Predictions of a model fitted to DFT (not calculations)

[ML-r2SCAN with HSE06 band edges] Ag2ZnHfS4 [I-4, #82], v_Zn center (remark: further charges may be stable): transition level above valence band (0/-1) = 0.7 eV
[ML-r²SCAN] barium aluminate [P21/c, #14], v_Al (q = 0) center, Al-rich: defect formation energy = 12.2 eV
[ML-r²SCAN] Y3MgIr3Zn2 [Amm2, #38]: shear modulus = 43 GPa
[ML-r²SCAN] SrCaSi2F12 [R-3m]: hole mass = 9 m_e
[an ML model of a learned potential] non-crystalline Al2O3-MgO-SiO2-TiO2 (molar ratio 25:37.5:26.2:11.2): density = 2.8 g/cm³
[ML-r2SCAN+U] Ca3Ta4(PO4)6 [P21, #4]: hole mass = 8 m_e
[ML-r2SCAN+rVV10 with HSE06 band edges] monolayer InSe on IrTe2 (remark: this method failed a lab check): electron barrier = 0.8 eV
[ML-HSE06 with spin–orbit coupling] Si0.6875Ge0.21875Sn0.09375/ZnxCd1−xS (x = 0.3125) (substrate: Ge(001)) (remark: this method failed a lab check): hole barrier from the first layer into the second = 1.6 eV
[ML-evGW0] Mg2Al2Se5 [P21, #4]: estimated band gap = 4.5 eV
[ML-r2SCAN+rVV10] Sc4FeN3 [P63/mmc, #194]: shear modulus = 98 GPa
[ML-r²SCAN] Ti2Tc2C3 [C2/m], (201) surface: surface energy = 2.2 J/m2
[ML-r2SCAN+rVV10 with HSE06 band edges] 1L phosphorene on a 1T-TaSe2 electrode (remark: this method failed a lab check): electron barrier = 1.1 eV
[ML-r2SCAN+rVV10] Ba2Ga4Si2Sn3S17 [P-1, #2]: mean electron mass = 1.4 m_e
[ML-r²SCAN] MnRuRhAl [F-43m]: plasma frequency = 3.6 eV
[ML-r²SCAN] La2Fe4SbAs3 [P-4m2, #115]: plasma frequency = 1.6 eV
[ML-r²SCAN] Ti3Au on 3C-SiC(110): interface energy = 1.4 J/m²
[ML-r²SCAN] a-Ta57Ni35B8 (remark: a learned potential made the glass): formation energy = -0.1 eV/atom
[ML-r2SCAN+rVV10] Tb5InCuSe6 [P4/mmm, #123]: plasma frequency = 3.2 eV
[ML-r2SCAN with HSE06 band edges] RuAl/InAlAs2(001) stack (remark: this method failed a lab check): electron barrier = 0.7 eV
[ML-r2SCAN+rVV10] non-crystalline P0.68Al0.32O0.89N0.86 (remark: a learned potential made the glass): Young's modulus = 143 GPa
[ML-r²SCAN] ErCrCoGe2 [P4/nmm], (103) surface: work function = 4.1 eV
[an ML model of a dielectric-dependent hybrid with spin–orbit coupling] β-(AlxGa1−x)2O3 (x = 0.25)/β-(AlxIn1−x)2O3 (x = 0.75) (substrate: β-Al0.75Ga1.25O3(001)) (remark: this method failed a lab check): electron barrier from the first layer into the second = 0.3 eV
[ML-r²SCAN] V6Ru6OsAu [R-3, #148], (3-1-21)-oriented surface: work function = 4.3 eV
[ML-r2SCAN+rVV10 with HSE06 band edges] cubic TbMg(100)/cubic CdSe(110), coincidence cell 3 (remark: this method failed a lab check; 4f levels left out): electron barrier = -0.2 eV